Estimates for ideal, clean interfaces

TiGe2(010) [Fddd] grown on WS2(0001) [P63/mmc]; ML-predicted r2SCAN+rVV10 (remark: this method failed a lab check: work of separation); work of separation: 0.33 J/m2
ThTe(110) [Pm-3m] grown on Pd4Se(100) [P-421c]; ML-predicted r2SCAN+rVV10; work of separation: 3.56 J/m2
P63/mmc RhTe(10-10) on Pnnm Pd2B(110); ML-predicted r2SCAN+rVV10; work of separation: 1.47 J/m2
Ti(0001) [P63/mmc] grown on Sr2SnS4(100) [Ama2]; ML-predicted r2SCAN+rVV10 (remark: this method failed a lab check: work of separation); work of separation: 2.35 J/m2